Surrogate-model predictions

crystal & case & functional & binding energy evaluated at the conduction band's bottom [eV] \\
\hline
Si-I & Ag at a site normally held by Si adjacent to B on the Si sublattice & ML-HSE06 & -0.11 \\